Machine-learning estimates, not calculations

Crystal & Space group & Case & Functional & Remark & Result \\
\hline
polar orthorhombic HfO2 & - & nearest-neighbour pair of the Te_O substitutional defect and Te on the O sublattice & ML-estimated HSE06 & - & reaction energy gain for Te_O(+2) + Te_O(+4) → Te_O–Te_O(+6) 0.21 eV \\
hafnon, HfSiO4 & - & Al on Si's site next to Mo on Si's site & surrogate HSE06 & - & energy gain upon Al_Si(-1) + Mo_Si(0) → Al_Si–Mo_Si(-1) 0.01 eV \\
wurtzite GaN & P63mc & As occupying one N site and substitutional P on the Ga site side by side & ML-HSE06 & - & pair binding energy for a Fermi level at mid-gap 0.47 eV \\
α-quartz SiO2 & - & complex of a B_Si substitution and Br substituting for O & surrogate HSE06 & shallow levels aren't counted & position of the 0/-2 level above the VBM 7.12 eV \\
monoclinic Ga2O3 & - & tin replacing a gallium atom beside substitutional carbon on the gallium sublattice & ML-HSE06 & - & binding energy for C_Ga(+1) + Sn_Ga(+1) + 2 e⁻ → C_Ga–Sn_Ga(0) 0.62 eV \\
Al2O3 & - & P_int [+3], corundum & ML-estimated r2SCAN & - & energy barrier for diffusion (excluding formation) 2.9 eV \\
HfZrO4 & Pc & substitutional C on the O site and the Cr_i defect on neighbouring sites, an ordered alloy & ML-estimated HSE06 & - & binding energy associated with C_O(-2) + Cr_i(+1) → C_O–Cr_i(-1) 1.39 eV \\
Si-I & - & Ag on Si's site next to interstitial C & ML-HSE06 & shallow levels aren't counted & ε(+1/0) referenced to the valence band edge 0.27 eV \\
SiC & - & interstitially diffusing Cr carrying total charge +2, 4H & estimated r2SCAN & - & hopping barrier for long-range diffusion 3.08 eV \\
zinc-blende GaAs & - & Mn substituting Ga and migrating via a Ga vacancy carrying total charge -2 & estimated r2SCAN & - & activation energy for migration 2.12 eV \\
monoclinic ZrO2 & P21/c & N replacing an O atom paired with Sn replacing a Zr atom & ML-HSE06 & - & binding energy (positive if they attract) (Fermi level at the conduction band's bottom) -0.53 eV \\
c-In2O3 & - & W on the In sublattice paired with the W_In substitutional defect at nearest-neighbour distance & ML-estimated HSE06 & - & energy gain upon W_In(+3) + W_In(+3) → W_In–W_In(+6) -2.49 eV \\
bulk hexagonal BN & - & complex of substitutional Li on the B site and Mg occupying one B site at nearest-neighbour separation & ML-estimated HSE06 & shallow levels aren't counted & +1/0 transition level relative to the CBM (downward) 4.23 eV \\
rutile TiO2 & - & O vacancy with the Te_O substitutional defect as its nearest neighbour & ML-HSE06 & - & pair binding energy for a Fermi level at the host's own trapped hole's level 0.21 eV \\
diamond-cubic Ge & Fd-3m & complex of C replacing a Ge atom and Te on the Ge site & surrogate HSE06 & shallow levels aren't counted & transition level for +2/+1 relative to the VBM 0.37 eV \\
zircon, ZrSiO4 & - & nearest-neighbor pair of tungsten on the zirconium site and aluminum in place of one silicon atom & estimated HSE06 & - & binding energy of the -2 complex -0.19 eV \\
periclase (MgO) & - & nearest-neighbor pair of K at a Mg site and Cu replacing a Mg atom & estimated HSE06 & - & binding energy of the -2 complex -0.1 eV \\
diamond (C) & - & P on C's site next to interstitial Cu & ML-predicted HSE06 & shallow levels aren't counted & location of ε(+1/0) above the valence band edge 2.77 eV \\
beta-silicon nitride & - & defect pair of an interstitial vanadium atom and an interstitial O atom & ML-predicted HSE06 & shallow levels aren't counted & (0/1-) thermodynamic transition level above the valence band edge 3.35 eV \\
zinc-blende InP & - & nearest-neighbor pair of a Mn atom at an interstitial site and Cu replacing an In atom & ML-HSE06 & - & binding energy (positive if they attract) (Fermi level at mid-gap) 1.74 eV \\
CdTe & F-43m & Pd atom at an interstitial site carrying total charge 0, zinc-blende & ML-predicted r2SCAN & - & hopping barrier for long-range diffusion 0.5 eV \\
crystalline InGaZnO4, with Ga and Zn ordered in rows & - & nearest-neighbor pair of Sr replacing an In atom and Lu in place of one Zn atom & ML-HSE06 & shallow levels aren't counted & (+1/0) level measured from the valence band maximum 0.21 eV \\
wurtzite AlN & - & Si substituting for N paired with substitutional Ti on the Al sublattice & estimated HSE06 & shallow levels aren't counted & ε(-1/-2) − E_V 5.54 eV \\
bixbyite Sc2O3 & - & complex of a Ga_Sc substitution and Lu replacing a Sc atom & estimated HSE06 & shallow levels aren't counted & thermodynamic 0/-2 level above the valence band 5.27 eV \\
bulk 2H-MoS2 & - & nearest-neighbor pair of a Mn_Mo substitution and La replacing a Mo atom & ML-predicted HSE06 & shallow levels aren't counted & transition level above valence band (0/-1) 0.84 eV \\
ZnO & P63mc & vanadium migration by the interstitial mechanism, wurtzite, charge +4 & ML-estimated r²SCAN & - & migration barrier 1.45 eV \\
hexagonal La2O3 & - & S on O's site next to interstitial F & ML-HSE06 & - & energy gain upon S_O(+4) + F_i(-1) → S_O–F_i(+3) 1.7 eV \\
bixbyite Y2O3 & - & 1NN complex of the C_Y substitutional defect with Si occupying one Y site & ML-HSE06 & - & complex binding energy, C_Y(-3) + Si_Y(+1) → C_Y–Si_Y(-2) 2.17 eV \\